Values estimated by a neural network for possibly hypothetical materials (not calculations):

With ML-r2SCAN+rVV10, we obtain for monolayer BiOI on Ni(111) a work per unit area to rigidly separate the interface of 0.7 J/m2.
With ML-r2SCAN+rVV10, we obtain for the In (101)–1L GaTe interface a work per unit area to rigidly separate the interface of 0.3 J/m2.
Calculations on the Y (101̄0)–1L ZrSe₂ interface with ML-r2SCAN+rVV10 yield a work per unit area to rigidly separate the interface of 2.4 J/m2.
Calculations on the Pt₃Sn (111)–1L HfS₂ interface with ML-r2SCAN+rVV10 yield a work per unit area to rigidly separate the interface of 0.8 J/m2.
Calculations on the Ti (0001)–1L Bi₂Se₃ interface with ML-r2SCAN+rVV10 yield a work per unit area to rigidly separate the interface of 5.7 J/m2.
With ML-r2SCAN+rVV10, we obtain for the Rh (111)–1L MoS₂ interface a work per unit area to rigidly separate the interface of 1.7 J/m2.
With ML-r2SCAN+rVV10, we obtain for monolayer phosphorene on Al(100) a work per unit area to rigidly separate the interface of 0.7 J/m2.
With ML-r2SCAN+rVV10, we obtain for the Ir (100)–1L HfSe₂ interface a work per unit area to rigidly separate the interface of 1.5 J/m2.
Calculations on the Al (100)–1L MoSi₂N₄ interface with ML-r2SCAN+rVV10 yield a work per unit area to rigidly separate the interface of 0.3 J/m2.
With ML-r2SCAN+rVV10, we obtain for monolayer h-BN on PtTe a work per unit area to rigidly separate the interface of 0.3 J/m2.
With ML-r2SCAN+rVV10, we obtain for monolayer BiOCl on RuAl(110) a work per unit area to rigidly separate the interface of 0.5 J/m2.
Calculations on the Tl (0001)–1L SnS₂ interface with ML-r2SCAN+rVV10 yield a work per unit area to rigidly separate the interface of 0.6 J/m2.
Calculations on the Mo (111)–1L h-BN interface with ML-r2SCAN+rVV10 yield a work per unit area to rigidly separate the interface of 0.5 J/m2.
With ML-r2SCAN+rVV10, we obtain for monolayer MoS2 on VSe2 a work per unit area to rigidly separate the interface of 0.3 J/m2.
Calculations on the TiSe₂–1L PtS₂ interface with ML-r2SCAN+rVV10 yield a work per unit area to rigidly separate the interface of 0.3 J/m2.
Calculations on the Rh (111)–1L GaTe interface with ML-r2SCAN+rVV10 yield a work per unit area to rigidly separate the interface of 1.5 J/m2.